Predictions of a model fitted to DFT (not first-principles results)

We ran ML-r2SCAN+rVV10 on Sb(0001) in contact with Y₂Si₂O₇(111) (thortveitite type) (remark: this method failed a lab check) and found that its separation work is 0.33 J/m^2.
When RuAl(110) on BaF2(110) (fluorite structure) is calculated with ML-r2SCAN+rVV10 (remark: this method failed a lab check), the separation work is 0.47 J/m^2.
We ran ML-r2SCAN+rVV10 on Al(111) in contact with LaInO₃(001) (orthorhombic perovskite type) (remark: this method failed a lab check) and found that its separation work is 1.81 J/m^2.
When K(110) in contact with NbB(111) (CrB type) is calculated with ML-r2SCAN+rVV10 (remark: this method failed a lab check), the separation work is 1.03 J/m^2.
When Fe(110) in contact with SiC(101̄0) (4H structure) is calculated with ML-r2SCAN+rVV10 (remark: this method failed a lab check), the separation work is 3.66 J/m^2.
When Ni(111) in contact with MgTiO₃(101̄4) (ilmenite type) is calculated with ML-r2SCAN+rVV10 (remark: this method failed a lab check), the separation work is 1.25 J/m^2.
When NiAl(110) in contact with SiC(101̄0) (4H structure) is calculated with ML-r2SCAN+rVV10 (remark: this method failed a lab check), the separation work is 2.81 J/m^2.
When TiAl(101) in contact with PtCoO₂(112̄0) (delafossite type) is calculated with ML-r2SCAN+rVV10 (remark: this method failed a lab check), the separation work is 4.18 J/m^2.
We ran ML-r2SCAN+rVV10 on Bi(0001) in contact with Ti-terminated Ti₅Si₃(0001) (Mn5Si3 type) (remark: this method failed a lab check) and found that its separation work is 1.72 J/m^2.
When CoAl(110) in contact with TiC(110) (rock salt type) is calculated with ML-r2SCAN+rVV10 (remark: this method failed a lab check), the separation work is 4.23 J/m^2.
We ran ML-r2SCAN+rVV10 on Bi(0001) on ZnTiO3(0001) (ilmenite structure) (remark: this method failed a lab check) and found that its separation work is 0.48 J/m^2.
When Co(0001) in contact with MoC(101̄0) (tungsten carbide type) is calculated with ML-r2SCAN+rVV10 (remark: this method failed a lab check), the separation work is 4.81 J/m^2.